These calculated values have been blurred a little, so none is exact

Crystal	Case	Method	Thermodynamic 0/-1 level above the valence band [eV]
monoclinic HfO2	nearest-neighbor pair of Ti at a Hf site and F substituting for O	approximate HSE06	4.75